* Ca5V5Mo3O27 (space group I4cm): ML-HSE06 predicted least direct gap with spin-orbit coupling 3.18 eV
* NaMgSb (space group Pnma): ML-HSE06 predicted least direct gap with spin-orbit coupling 1.37 eV
* Mg2CdZn2Se5 (space group I-4m2): ML-GW (G₀W₀@r2SCAN) predicted least direct gap with spin-orbit coupling 2.95 eV
* Sc11Sb3O24 (space group P1): ML-r2SCAN predicted least direct gap with spin-orbit coupling 4.02 eV
* BeCdHg2Se4 (space group P-4m2): ML-HSE06 predicted least direct gap with spin-orbit coupling 0.95 eV
* Hg3Zn4Se7 (space group P63): ML-r2SCAN+rVV10 predicted least direct gap with spin-orbit coupling 0.45 eV
* KCdIBrCl (space group Pm): ML-r2SCAN+rVV10 predicted least direct gap with spin-orbit coupling 2.93 eV
* Na2Sr4Cu6HgF30 (space group R3m): ML-HSE06 predicted least direct gap with spin-orbit coupling 2.66 eV
* Fr3Be2PaO6 (space group P-3m1): ML-r2SCAN predicted least direct gap with spin-orbit coupling 3.02 eV
* CuAl2O3(OH) (space group P21/c): ML-r2SCAN predicted least direct gap with spin-orbit coupling 2.58 eV
* Ba2PbGe2O8 (space group P-4): ML-GW (G₀W₀@r2SCAN) predicted least direct gap with spin-orbit coupling 4.39 eV
* Ba3SrPa2O9 (space group P-3m1): ML-HSE06 predicted least direct gap with spin-orbit coupling 4.88 eV
* CaAu2PbO4 (space group P321): ML-HSE06 predicted least direct gap with spin-orbit coupling 1.50 eV
* OsAs4 (space group C2/m): ML-r2SCAN predicted least direct gap with spin-orbit coupling 0.43 eV
* Ca2H3I (space group P-3m1): ML-HSE06 predicted least direct gap with spin-orbit coupling 2.99 eV
* Ta3SeIBr6 (space group P3m1): ML-HSE06 predicted least direct gap with spin-orbit coupling 1.50 eV
* Ho4Zr3O12 (space group P-1): ML-r2SCAN (remark: 4f levels left out) predicted least direct gap with spin-orbit coupling 4.81 eV
* NH4AuZrS4 (space group I-4): ML-HSE06 predicted least direct gap with spin-orbit coupling 2.27 eV
* Hf3Ni4Bi4 (space group I-42m): ML-HSE06 predicted least direct gap with spin-orbit coupling 0.93 eV
* AlSb3Se6 (space group Cmc21): ML-HSE06 predicted least direct gap with spin-orbit coupling 1.55 eV
* NdCrO2Se (space group Cmcm): ML-r2SCAN (remark: 4f levels left out) predicted least direct gap with spin-orbit coupling 1.36 eV
* Rb3ScBiIO4 (space group P-1): ML-GW (G₀W₀@r2SCAN) predicted least direct gap with spin-orbit coupling 5.15 eV
* Cd4S7 (space group R3): ML-HSE06 predicted least direct gap with spin-orbit coupling 2.35 eV
* Ba4YBiPd2O12 (space group C2/m): ML-r2SCAN predicted least direct gap with spin-orbit coupling 1.48 eV
* CsSi4Te2Se11 (space group P-4): ML-GW (G₀W₀@r2SCAN) predicted least direct gap with spin-orbit coupling 2.09 eV
* Li2CuTaS4 (space group P-42m): ML-HSE06 predicted least direct gap with spin-orbit coupling 3.68 eV
* MgZn2Bi6Te12 (space group C2/m): ML-HSE06 predicted least direct gap with spin-orbit coupling 0.40 eV
* Mg2In2SnSe2S5 (space group C2221): ML-HSE06 predicted least direct gap with spin-orbit coupling 2.36 eV
* barium hexafluorosilicate (space group R-3): ML-HSE06 predicted least direct gap with spin-orbit coupling 9.07 eV
* Ba2PbO4 (space group Pbam): ML-r2SCAN predicted least direct gap with spin-orbit coupling 1.79 eV
* LaSnTe3 (space group P21/c): ML-HSE06 predicted least direct gap with spin-orbit coupling 1.25 eV
* Tl4GeO4 (space group Cc): ML-r2SCAN+rVV10 predicted least direct gap with spin-orbit coupling 2.07 eV